A fitted model's guesses for known or invented materials (not calculations).

According to ML-r²SCAN, V6InGe [Pm-3] has a log moment slope with log volume of 2.79.
At the ML-r²SCAN level, Al2 Fe1 Mg1 Ni4 [P4/mmm] shows a log moment slope with log volume of 0.65.
According to ML-r²SCAN, EuCu$_4$Nb$_8$ [I4/mmm, tetragonal] has a log moment slope with log volume of 0.46.
At the ML-r²SCAN level, Ca2InOsO6 [Cm] shows a log moment slope with log volume of 0.15.
At the ML-r²SCAN level, MoFe$_2$Al$_5$ [I4/mmm, tetragonal] shows a log moment slope with log volume of 1.41.
At the ML-r2SCAN+U level, Sr$_2$CdCoF$_{12}$ [P$\bar{3}$1c, trigonal] shows a log moment slope with log volume of 0.10.
According to ML-r2SCAN+U, SrCaTa$_2$Mn$_4$V$_2$O$_{16}$ [P$\bar{1}$, triclinic] has a log moment slope with log volume of 0.11.
At the ML-r2SCAN+rVV10 level, PH$_8$IrC$_{12}$Se$_3$ [C2/c, monoclinic] shows a log moment slope with log volume of 0.17.
According to ML-r²SCAN, BaIrFeW$_2$ [P4/mmm, tetragonal] has a log moment slope with log volume of 1.64.
According to ML-r2SCAN+rVV10, CrMo$_2$Te$_4$S$_2$ [Pc, monoclinic] has a log moment slope with log volume of 0.58.
At the ML-r²SCAN level, La2CuAgAs2O2 [P-4m2] shows a log moment slope with log volume of 1.22.
According to ML-r²SCAN, Ca$_2$NiIrAs$_2$ [P$\bar{4}$m2, tetragonal] has a log moment slope with log volume of 2.64.